Approximate values: calculated results with some random noise added.

Question: For a CuZn(110) coating on BeAl2O4(101) (remark: this method failed a lab check: a work of adhesion's change between two substrates), what is the work of separation W_sep in approximate r²SCAN+rVV10? Answer: about 0.8 J m⁻².
Approximate r²SCAN+rVV10 predicts the work of separation W_sep for the TiGa3(001)/PbSe(100) interface (remark: this method failed a lab check: work of separation) to be 1.6 J m⁻².
Approximate r²SCAN+rVV10 work of separation W_sep for the monoclinic MoO2(010)/Ti2AlN(0001) interface: about 4.57 J m⁻².
The table lists the approximate r²SCAN+rVV10 work of separation W_sep for the PdCoO2(01-12)/HfSe3(001) interface (remark: this method failed a lab check: work of separation) as about 0.4 J m⁻².
The value we adopt for the approximate r²SCAN+rVV10 work of separation W_sep of P42/mnm MoO2(100) on Cmcm Sr2Ta2O7(010) (remark: this method failed a lab check: work of separation) is about 0.40 J m⁻².
We report the approximate r²SCAN+rVV10 work of separation W_sep for the t-HfO2(100)/Dy2O3(110) interface as about 3.60 J m⁻².
In this work, the work of separation W_sep for the RbSmSe2(11-20)/In4Sn3O12(001) interface at the approximate r²SCAN+rVV10 level is 1.6 J m⁻².
For the work of separation W_sep for the cubic ZnS(100)/Ta3N5(110) interface, the approximate r²SCAN+rVV10 value is about 0.9 J m⁻².
